Estimates for ideal, clean interfaces

We ran estimated r²SCAN+rVV10 on Pnnm Pd2B(110) on P42/mnm RuO2(100) and found that its work of separation is 1.3 J/m².
When P21/c La2SiO5(100) grown on P21/c TaON(100) is calculated with estimated r²SCAN+rVV10, the work of separation is 1.3 J/m².
We ran estimated r²SCAN+rVV10 on R-3c Ga2O3(01-12) grown on Pnma LaBO3(100) and found that its work of separation is 1.4 J/m².
When Pb(001) on top of YB2(10−11) (aluminium diboride structure) is calculated with estimated r²SCAN+rVV10 (remark: this method has passed no lab check, and failed one on pairs that react), the work of separation is 1.4 J/m².